Neither calculated nor measured, every value below is a machine-learned model's estimate of what the named method would find. Some random noise has been added.

If estimated HSE06 hybrid DFT is used for N on Se's site next to interstitial Ta in zinc-blende ZnSe (F-43m), the resulting pairing energy (positive means attraction) for neutral defects is about 3.6 eV.
Within the estimated HSE06 hybrid DFT approximation, the binding energy (drop in energy from two distant neutral defects to one neutral pair) for a complex of P substituting for W and Cr occupying one W site at nearest-neighbour separation in 1L WSe2 takes the value about 0.6 eV.
Turning to a vacancy of O next to Si on Cu's site in Cu2O (Pn-3m), the estimated HSE06 hybrid DFT binding energy of the complex (energy cost of separating the pair) for neutral defects amounts to 0.2 eV.
The pair binding energy for neutral defects (energy cost of separating the pair) for the aluminum–fluorine complex (Al_i–F_i) in tetragonal strontium titanate, according to estimated HSE06 hybrid DFT, is about 4.7 eV.
For the Cl–Cl complex (Cl_i–Cl_N) in cubic BN (F-43m, No. 216), we find the estimated HSE06 hybrid DFT association energy for neutral pair from neutral constituents (energy released on pairing) to be 3.1 eV.
Evaluating the binding energy for neutral pair from neutral constituents (positive if bound) for Cl on O's site next to interstitial Mn in wurtzite ZnO (P63mc) with estimated HSE06 hybrid DFT gives about -0.4 eV.
Q: What is the estimated HSE06 hybrid DFT association energy for neutral defects (positive if bound) for an interstitial Hf atom next to Si at the O position in hexagonal lanthana? A: 3.1 eV.
As for the Se–N complex (Se_As–N_i) in AlAs (aluminum arsenide), the binding energy (neutral pair from neutral constituents, isolated defects minus complex) with estimated HSE06 hybrid DFT comes out at 1.4 eV.
The estimated HSE06 hybrid DFT prediction for the pairing energy for neutral defects (positive means attraction) of the silicon–tungsten complex (Si_Al–W_i) in alpha-Al2O3 (R-3c) is about 1.39 eV.
